| Compound | Space group | System | Method | Remark | Result |
|---|---|---|---|---|---|
| RbNbH2Cl8 | P-1 | - | ML-r2SCAN+rVV10 | - | hole effective mass m_p* 5.3 m_e |
| Bi1 Ca2 Po1 S8 Si2 | P1 | - | ML-HSE | - | electronic dielectric constant 6.32 |
| In3 S24 Sc1 Y12 | P4/nmm | - | ML-r²SCAN | - | predicted E_g 1.26 eV |
| amorphous In9S57Te34 | - | - | ML-r2SCAN+rVV10 | a learned potential made the glass | ΔE_form -0.03 eV atom⁻¹ |
| monoclinic CaGa2O4 (1 0 0) surface | - | from the bulk band edges | ML-r²SCAN | - | IP 6.82 eV |
| LiGaMo2O8 | P-1 | - | ML-r2SCAN+rVV10, averaged at 300 K | - | direction-averaged hole mass 8.2 m_e |
| Ga5 Ir1 (1 0 0) surface | I4/mcm | - | ML-r²SCAN | - | surface energy γ 0.92 J/m2 |
| Bi | R-3m | dilute Mn solute | ML-r2SCAN+rVV10 | - | solution enthalpy referenced to the pure solute element 1.04 eV |
| IrO2(110)/1L GaTe | - | - | ML-r2SCAN+rVV10 with HSE06 band edges | this method failed a lab check | Schottky barrier height for electrons 1.35 eV |
| melt-quenched amorphous Al20.7Y9.6Zr5.4Ti2.7O61.6 | - | - | ML-r2SCAN+rVV10 | a learned potential made the glass | ΔE_form -3.47 eV atom⁻¹ |
| melt-quenched amorphous Si–La–Y–Sr–O–N (20.2 at.% Si, 14.9 at.% La, 1.5 at.% Y, 1.5 at.% Sr, 52.6 at.% O and 9.3 at.% N) | - | - | ML-r²SCAN | a learned potential made the glass | energy of formation per atom -3.03 eV atom⁻¹ |
| Pd3CuNi5 | C2/m | (110) surface | ML-r²SCAN | - | work function Φ 4.63 eV |
| MoSi2(110)/1L ZrS3 | - | - | ML-r2SCAN+rVV10 | - | unrelaxed work of adhesion 1.48 J/m2 |
| Hg2 Mg1 S3 | Imm2 | Mg-site vanadium, growth conditions most conducive to defect formation | ML-r2SCAN with HSE06 band edges | further charges may be stable | defect formation energy at mid-gap 0.26 eV |
| Mo1 Zr1 (0 1 0) surface | Imma | - | ML-r²SCAN | - | work function Φ 4.19 eV |
| Cd1 Sb2 Si1 | I-42d | Cd on the Si site | ML-r2SCAN+rVV10 with HSE06 band edges | further charges may be stable | (0/-1) acceptor level above the valence band 0.05 eV |
| Cl4 Mg1 Sr1 (0 1 0) surface | P2/c | - | ML-r²SCAN | - | surface energy γ 0.26 J/m2 |
| In4Ga2Ge3S3 | Immm | - | ML-TASK | - | predicted E_g 0.67 eV |
| Ti2TeSe3 | Pm | - | ML-r2SCAN+rVV10 | - | ω_p 1.60 eV |
| MgZrO3 | R3c | (01-15) surface | ML-r²SCAN | - | IP 6.42 eV |
| Ge2 O8 Ti3 | C2/m | Ge vacancy diffusion, ion charge: 2, path: the easiest | ML-r2SCAN+rVV10 on a learned potential's paths | - | activation barrier for hopping 0.94 eV |
| F6 Na1 Tl1 | C2/m | - | ML-r2SCAN+U | - | CBM effective mass 2.38 m_e |
| Ce2 P6 Sr3 U1 | C2/m | - | ML-r2SCAN+rVV10 | - | predicted E_g 0.05 eV |
| Rh6 Sn2 Tm3 Zn4 | R3c | - | ML-r2SCAN, quasi-harmonic to first order | - | average linear CTE at room temperature (r2SCAN) 11.3 ppm/K |